Surrogate-model predictions

estimated HSE06 run on monoclinic HfO2, phosphorus atom occupying a hafnium lattice site adjacent to a tungsten atom occupying a hafnium lattice site (P_Hf–W_Hf) finished: binding energy of the complex (energy released on pairing) for (P_Hf-W_Hf)[3+] formed from P_Hf[+] + W_Hf[2+] = 0.39 eV
surrogate HSE06 run on h-BN (P63/mmc), Zr on B's site next to interstitial F finished: binding energy of the complex (energy released on pairing) for (Zr_B-F_i)[2+] formed from Zr_B[+] + F_i[+] = 0.32 eV
ML-estimated HSE06 run on α-SnO (P4/nmm, #129), oxygen vacancy adjacent to the manganese interstitial (V_O–Mn_i) finished: binding energy of the complex (energy released on pairing) for (V_O-Mn_i)[+] formed from V_O[0] + Mn_i[+] = 0.95 eV
ML-predicted HSE06 run on monoclinic ZrO2 (P21/c), La on Zr's site next to interstitial Be finished: binding energy of the complex (energy released on pairing) for (La_Zr-Be_i)[+] formed from La_Zr[-] + Be_i[2+] = 0.62 eV
surrogate HSE06 run on monoclinic Ga2O3, beryllium atom occupying a gallium lattice site adjacent to the cobalt interstitial (Be_Ga–Co_i) finished: binding energy of the complex (energy released on pairing) for (Be_Ga-Co_i)[+] formed from Be_Ga[-] + Co_i[2+] = 1.63 eV
ML-predicted HSE06 run on 4H-SiC, sodium atom occupying a silicon lattice site adjacent to a palladium atom occupying a silicon lattice site (Na_Si–Pd_Si) finished: binding energy of the complex (energy released on pairing) for neutral defects = 0.66 eV
surrogate HSE06 run on low quartz (SiO2), arsenic atom occupying a silicon lattice site adjacent to an iodine atom occupying an oxygen lattice site (As_Si–I_O) finished: binding energy of the complex (energy released on pairing) for (As_Si-I_O)[+] formed from As_Si[0] + I_O[+] = 1.28 eV
ML-estimated HSE06 run on hexagonal GaN, selenium atom occupying a nitrogen lattice site adjacent to a nitrogen self-interstitial (Se_N–N_i) finished: binding energy of the complex (energy released on pairing) for neutral defects = 0.97 eV
ML-HSE06 run on zinc-blende GaAs (F-43m, #216), manganese atom occupying a gallium lattice site adjacent to a scandium atom occupying a gallium lattice site (Mn_Ga–Sc_Ga) finished: binding energy of the complex (energy released on pairing) for p-type limit, EF = Ev = 0.07 eV
ML-HSE06 run on wurtzite AlN (P63mc, #186), sulfur atom occupying a nitrogen lattice site adjacent to the chromium interstitial (S_N–Cr_i) finished: binding energy of the complex (energy released on pairing) for (S_N-Cr_i)[+] formed from S_N[+] + Cr_i[0] = 0.32 eV
ML-estimated HSE06 run on diamond cubic Si (Fd-3m, #227), carbon at a substitutional site adjacent to the manganese interstitial (C_Si–Mn_i) finished: binding energy of the complex (energy released on pairing) for (C_Si-Mn_i)[2+] formed from C_Si[0] + Mn_i[2+] = -0.09 eV
ML-HSE06 run on ZB InP, iron atom occupying an indium lattice site adjacent to phosphorus on the indium site (Fe_In–P_In) finished: binding energy of the complex (energy released on pairing) for (Fe_In-P_In)[+] formed from Fe_In[-] + P_In[2+] = 0.66 eV